amorphous silicon magnesium strontium oxynitride (Si0.57Mg0.34Sr0.09O0.852N0.479) was studied in ML-r²SCAN (remark: a learned potential made the glass), where its predicted bandgap with tail states equals 3.28 eV.
amorphous Si0.69Al0.2Y0.11Ox was studied in ML-r²SCAN (remark: a learned potential made the glass), where its predicted bandgap with tail states equals 4.75 eV.
Within ML-HSE06, amorphous Ga0.38S0.28Sb0.19Al0.15 (remark: a learned potential made the glass) is found to have a predicted bandgap without tail states of 1.98 eV.
amorphous Te0.67Si0.15Ga0.14Sb0.04 was studied in ML-r²SCAN+D3 (remark: a learned potential made the glass), where its predicted bandgap without tail states equals 1.15 eV.
Within ML-r²SCAN+D3, amorphous S0.69Sb0.26Ge0.05 (remark: a learned potential made the glass) is found to have a predicted bandgap without tail states of 1.66 eV.
Within ML-r²SCAN+D3, amorphous As37Si10Se42S11 (remark: a learned potential made the glass) is found to have a predicted bandgap without tail states of 1.86 eV.
amorphous Se0.46Ge0.33Ga0.13Sb0.08 was studied in ML-r²SCAN+D3 (remark: a learned potential made the glass), where its predicted bandgap without tail states equals 1.42 eV.
amorphous Se0.71Ge0.27Ga0.02 was studied in ML-r²SCAN+D3 (remark: a learned potential made the glass), where its predicted bandgap without tail states equals 1.72 eV.
amorphous Si65Ti25Al10 oxide was studied in ML-r²SCAN (remark: a learned potential made the glass), where its predicted bandgap with tail states equals 3.29 eV.
amorphous As43Ta29Sc28 oxide was studied in ML-r²SCAN (remark: a learned potential made the glass), where its predicted bandgap with tail states equals 3.66 eV.
Within ML-r²SCAN, amorphous silicon scandium oxynitride (Sc/(Si+Sc) = 0.1, N/(N+O) = 0.22) (remark: a learned potential made the glass) is found to have a predicted bandgap with tail states of 3.43 eV.
Within ML-HSE06, amorphous Sb48Sc33Al19 oxide (remark: a learned potential made the glass) is found to have a predicted bandgap with tail states of 4.18 eV.
amorphous Si0.61Sr0.25Al0.14Ox was studied in ML-r²SCAN (remark: a learned potential made the glass), where its predicted bandgap with tail states equals 4.39 eV.
Within ML-r²SCAN, amorphous lanthanum silicon aluminum oxynitride (La0.48Si0.39Al0.13O1.013N0.455) (remark: a learned potential made the glass) is found to have a predicted bandgap with tail states of 3.11 eV.
Within ML-HSE06, amorphous Se0.44As0.3Ga0.15Ge0.11 (remark: a learned potential made the glass) is found to have a predicted bandgap without tail states of 2.01 eV.
amorphous Sr61S28La11 oxide was studied in ML-HSE06 (remark: a learned potential made the glass), where its predicted bandgap with tail states equals 4.80 eV.